Crystal & Symmetry & Theory & Predicted energy band gap [eV] \\
\hline
IrGd2O6 & P2/c, no. 13 & ML-HSE & 2.02 \\
Ac2LaRb3Se6 & Cc, no. 9 & ML-HSE & 3.25 \\
La2SiH8O8 & P2_1, no. 4 & ML-HSE & 6.80 \\
Ag4CdSn2Te7 & Cc & ML-HSE & 0.68 \\
RbNa2Al4CuTe4S4 & P1 & ML-DD-RSH-CAM with spin-orbit coupling & 3.79 \\
CuBGe2As4 & P2_1/m, no. 11 & ML-HSE06 with spin-orbit coupling & 0.06 \\
BP & P42/mnm & ML-HSE & 1.33 \\
BaSrCuSe3 & Cmcm & ML-HSE & 0.00 \\
SiO4Mn & C2/m, no. 12 & ML-HSE & 2.85 \\
Sr25Ca7O32 & P-6m2, no. 187 & ML-HSE & 4.50 \\
AuNaI2 & Ibam, no. 72 & ML-HSEsol & 3.23 \\
Be2BAsOS & P3m1 & ML-DD-RSH-CAM with spin-orbit coupling & 2.55 \\